1. P21/m HfSe3(001) on C2/m Zn2V2O7(110): ML-r2SCAN+rVV10 (remark: this method failed a lab check) work of separation 0.30 J/m^2
2. amorphous Ge46Ta39Sc15 oxynitride with 9% N: ML-HSE06 (remark: a learned potential made the glass) predicted electronic gap counting tail states 4.24 eV
3. Ni2SiRe2TeO14 [C2, No. 5]: ML-r2SCAN+U+rVV10 incompressibility 55 GPa
4. SrHg2SbF7 [P1]: ML-r²SCAN predicted band gap 1.04 eV